Estimates, from a fitted model

Table. ML-estimated formation energy [eV/atom].
CoBr (F4̄3m): -0.48
mercury dihydride (HgH₂): 0.26
Li3AuN2: -0.39
Tl₂HBr₃: -0.74
K₄IF₇: -2.5
Ag₃ScS₃ (R3c): -0.8
Mn₂Si: -0.33
Ag₃SbO₄: -0.8